Surrogate-model predictions for materials that may not exist.

a-GeSbTe (atomic ratio Ge:Sb:Te = 14:54:32) by ML-r²SCAN+rVV10 (remark: a learned potential made the glass) -> tensile modulus 28.2 GPa